At the ML-HSE06 with spin–orbit coupling level, the Hg0.3125Cd0.125Mg0.5625S0.4375Se0.5625/In0.25Al0.75P interface (substrate: GaAs(001)) (remark: this method failed a lab check) shows a barrier height for holes going from Hg0.3125Cd0.125Mg0.5625S0.4375Se0.5625 to In0.25Al0.75P of -0.38 eV.
According to ML-HSE06 with spin–orbit coupling, InAs/In0.6875Ga0.3125As0.6875N0.3125 on GaSb(001) (remark: this method failed a lab check) has a barrier height for holes going from InAs to In0.6875Ga0.3125As0.6875N0.3125 of -0.07 eV.